Machine-learning estimates, not calculations

compound; functional; work per unit area to separate the interface into two free surfaces [J/m^2]
cubic PaIr3 (111)/tetragonal Sn (110) interface; estimated r2SCAN+rVV10; 2.94
orthorhombic TcP3 (100)/hexagonal GaS (0001) interface; estimated r2SCAN+rVV10; 0.25